ML estimates for real and hypothetical materials.

With ML-hybrid DFT (HSE06), we obtain for Mo15H13FN2O3 in P-1 a predicted band gap of 0.46 eV.
Calculations on AgCdPO4 in P-1 with ML-hybrid DFT (HSE06) yield a predicted band gap of 2.96 eV.
With ML-hybrid DFT (HSE06), we obtain for Ba2BrNb3O10 in I-4m2 a predicted band gap of 1.93 eV.
With ML-hybrid DFT (HSE06), we obtain for RhSeBr in P3m1 a predicted band gap of 1.82 eV.